A fitted model's guesses for materials that may not exist (not simulated directly).

ML-r²SCAN+rVV10 with HSE06 band edges run on MgS (100) grown on Nb2O5 (100) finished: hole barrier from MgS into Nb2O5 = 2.26 eV
ML-r2SCAN meta-GGA run on BaTl4O7 [No. 63] finished: electronic part of the relative permittivity (εel) = 6.85
ML-r²SCAN with HSE06 band edges run on Ta2C contact on SiGe (001) (remark: this method failed a lab check) finished: ΦBn = 0.53 eV
ML-r²SCAN+rVV10 with HSE06 band edges run on Pt3Sn(111) on CaF2(110) (fluorite structure) finished: ΦBn = 4.92 eV
ML-r²SCAN with HSE06 band edges run on PtAl2 contact on CdZnTe2 (001) (remark: this method failed a lab check) finished: ΦBn = 0.69 eV
ML-r2SCAN meta-GGA run on KLa2Sc2Ru2As2Ca5 [I4/mmm], (100) surface finished: work function = 2.64 eV
ML-r²SCAN+rVV10 run on CuSb6O8(SeO4)2 [No. 2] (remark: without LO-TO splitting) finished: highest phonon wavenumber at q = 0 (without LO–TO splitting) = 904 1/cm
ML-r2SCAN meta-GGA run on Cu2ZnMnS4 [No. 121] finished: shear modulus μ = 19.9 GPa
ML-r²SCAN+rVV10 run on non-crystalline Pb0.64Al0.36O1.18 (remark: a learned potential made the glass) finished: ΔE_form = -1.98 eV atom⁻¹
ML-r²SCAN with HSE06 band edges run on Ta2B contact on ZnS (001) (remark: this method failed a lab check) finished: ΦBn = 1.06 eV
ML-RPBE run on Ti4CrC3(001) [No. 1] finished: H adsorption energy (RPBE) = -1.09 eV
ML-r²SCAN with HSE06 band edges run on Cu2O [Pn-3m], Cl on O's site (remark: further charges may be stable) finished: E(+/0) - E_VBM = 0.71 eV
ML-r2SCAN meta-GGA run on Al5As3Te3 [No. 83], neutral missing Te atom (v_Te), Te-rich growth conditions finished: formation energy = 2.49 eV
ML-r²SCAN+rVV10 run on Ba4In2Te2S5 [P4/mbm], Ba and In on each other's sites, charge: 0 finished: formation energy of a close antisite pair = 3.48 eV
ML-PBEsol + spin-orbit coupling run on Zr3Mo4WN11 [No. 63] finished: room-temperature resistivity = 81 μΩ-cm
an ML model of the study of a defect (r²SCAN+rVV10, against HSE06's band edges) run on Be2SiO2Br4 [Ibam], Pd on Si's site (remark: further charges may be stable) finished: defect formation energy at mid-gap under the most favorable growth conditions = 3.54 eV